# Properties predicted by machine learning for materials that may not exist

LaOs2 on Ga2AsP(001); ML-r²SCAN with HSE06 band edges (remark: this method failed a lab check); Φ_Bn 0.8 eV
NbRh3 on a Cd2SeTe (110) substrate; ML-r²SCAN with HSE06 band edges (remark: this method failed a lab check); Φ_Bn -0.2 eV
CaGe2 on an AlN (000-1) substrate; ML-r²SCAN with HSE06 band edges (remark: this method failed a lab check); Φ_Bn 3.1 eV
C49-TiSi2 on an α-Ga2O3 (0001) substrate; ML-r²SCAN with HSE06 band edges (remark: this method failed a lab check); Φ_Bn 0.2 eV